Calculated results with some random noise added

With approximate HSE06, we obtain for a defect pair of a H interstitial defect and a Nb dopant on a Hf site in monoclinic HfO2 [P2_1/c] a transition level ε(2+/+) measured down from the CBM of 2.12 eV.
With approximate HSE06, we obtain for a defect pair of a missing Si atom and a N dopant on a C site in 4H-SiC (remark: N_C–v_Si can rearrange into a lower defect) a transition level ε(2-/3-) measured down from the CBM of 0.03 eV.
Calculations on a defect pair of a Ti dopant on a Mo site and a Se dopant on a S site in 2H-MoS2 with approximate HSE06 yield a transition level ε(0/-) measured down from the CBM of 1.22 eV.
Calculations on a defect pair of a Fe interstitial defect and substitutional Au in Si with approximate HSE06 yield a transition level ε(+/0) measured down from the CBM of 0.72 eV.
With approximate HSE06, we obtain for a defect pair of a F interstitial defect and a N dopant on an O site in baddeleyite (ZrO2) (remark: N_O–F_i(0) can rearrange into a lower defect; N_O–F_i can rearrange into a lower defect) a transition level ε(0/2-) measured down from the CBM of 2.6 eV.
Calculations on Ti on Hf's site in HfSiO4 [I41/amd] with approximate HSE06 yield a transition level ε(0/-) measured down from the CBM of 3.42 eV.
With approximate HSE06, we obtain for C on Al's site in α-Al2O3 [R-3c] a transition level ε(0/-) measured down from the CBM of 3.21 eV.
With approximate HSE06, we obtain for interstitial N next to interstitial N in wurtzite AlN [P63mc] a transition level ε(+/0) measured down from the CBM of 2.52 eV.
Calculations on a defect pair of substitutional Si and substitutional Mg in cubic diamond (C) with approximate HSE06 yield a transition level ε(+/0) measured down from the CBM of 5.19 eV.
Calculations on a defect pair of an As dopant on a Si site and an Al dopant on a Si site in α-quartz SiO2 [P3_221] with approximate HSE06 yield a transition level ε(0/2-) measured down from the CBM of 2.87 eV.